Compound	Space group	Method	Result
Ba3Ca2Bi4	C2/m	ML-r2SCAN+rVV10	plasma frequency 1.1 eV
Ti4GaPb2C2	P63/mmc	ML-r2SCAN	plasma frequency 4.2 eV
Ba2BiHgO6	Fm-3m	ML-r2SCAN+rVV10	plasma frequency 3.3 eV
Zr9Sc6In7Si12Ge3	F-43m	ML-r2SCAN	plasma frequency 2.1 eV
Ba2Pt6AuFe	I-43m	ML-r2SCAN	plasma frequency 2.7 eV
BaAgZnGa2	I-4m2	ML-r2SCAN	plasma frequency 4.9 eV
La2MgPt4As3	P-4m2	ML-r2SCAN	plasma frequency 3.4 eV
BaF3Ir8	R3m	ML-r2SCAN	intraband plasma energy at the r2SCAN level 3.9 eV